Output of a DFT surrogate for known or invented materials.

formula, functional, remark, density [g/cm³]
amorphous As5S79Se16, ML-r2SCAN+rVV10, a learned potential made the glass, 2.48
(TeO2)0.6(BaO)0.25(PbO)0.15 glass, ML-r2SCAN+rVV10, a learned potential made the glass, 5.76
Ga39Ge7Se54 glass (at.%), ML-r2SCAN+rVV10, a learned potential made the glass, 4.85
Ta65P6Se29 glass (at.%), ML-r2SCAN+rVV10, a learned potential made the glass, 12.45
(In2O3)0.46(Nb2O5)0.33(Ga2O3)0.21 glass, ML-r2SCAN+rVV10, a learned potential made the glass, 5.77
Al22As20Te14S44 glass (at.%), ML-r2SCAN+rVV10, a learned potential made the glass, 3.48
Ga57Lu13Si30 glass (at.%), ML-r2SCAN+rVV10, a learned potential made the glass, 6.33
(SiO2)0.714(TiO2)0.265(B2O3)0.02 glass, ML-r2SCAN+rVV10, a learned potential made the glass, 2.48
Si8Se45S47 glass (at.%), ML-r2SCAN+rVV10, a learned potential made the glass, 2.99
Ti31Sb26Se43 glass (at.%), ML-r2SCAN+rVV10, a learned potential made the glass, 5.14
(TeO2)0.711(Nb2O5)0.205(TiO2)0.084 glass, ML-r2SCAN+rVV10, a learned potential made the glass, 5.08
amorphous Zr32La24Si33Cu11, ML-r2SCAN meta-GGA, a learned potential made the glass, 5.85
amorphous Hf55Y31Ba14 oxynitride with 25% N, ML-r2SCAN+rVV10, a learned potential made the glass, 7.50
amorphous W72B15Ta13, ML-r2SCAN meta-GGA, a learned potential made the glass, 16.65
amorphous Sb71Ge4Te25, ML-r2SCAN+rVV10, a learned potential made the glass, 6.07
In10Sb42Se42S6 glass (at.%), ML-r2SCAN+rVV10, a learned potential made the glass, 5.45
Zn31Te29Se40 glass (at.%), ML-r2SCAN+rVV10, a learned potential made the glass, 5.07
(SnO2)0.701(La2O3)0.214(Ga2O3)0.084 glass, ML-r2SCAN+rVV10, a learned potential made the glass, 6.29
amorphous Te61Pb20Zn19 oxide, ML-r2SCAN+rVV10, a learned potential made the glass, 6.17
(SiO2)0.41(TeO2)0.37(TiO2)0.22 glass, ML-r2SCAN+rVV10, a learned potential made the glass, 3.85
In3Ge9Sb32Te56 glass (at.%), ML-r2SCAN+rVV10, a learned potential made the glass, 5.79
amorphous S29Te26Sn23Ge22 oxide, ML-r2SCAN+rVV10, a learned potential made the glass, 4.61
(Al2O3)0.439(WO3)0.561 glass, ML-r2SCAN+rVV10, a learned potential made the glass, 4.70
(SiO2)0.54(Al2O3)0.234(B2O3)0.226 glass, ML-r2SCAN+rVV10, a learned potential made the glass, 2.28